BaCuSi2P3 (P21/m), C on P's site, in the growth that favours it most by ML-r2SCAN with HSE06 band edges (remark: further charges may be stable) -> formation energy with Fermi level in mid gap 2.43 eV
CaCoRhP2 (I-4m2), (101) surface by ML-DFT (r2SCAN) -> surface energy 1.16 J/m2
CeCrI6Na (P312, No. 149) by ML-r2SCAN+U+rVV10 -> mean electron mass 9.4 m_e
AlAs7O25Si6 (P1, No. 1), point defect Te_As, growth conditions most conducive to defect formation by ML-r2SCAN with HSE06 band edges (remark: further charges may be stable) -> formation energy with Fermi level in mid gap 1.61 eV